{"compound": "BaInF5", "space_group": "C2/c, No. 15", "method": "ML-HSE06", "estimated electronic band gap [eV]": 7.07}
{"compound": "Li2BON", "space_group": "Pmmn, No. 59", "method": "ML-HSE06", "estimated electronic band gap [eV]": 5.30}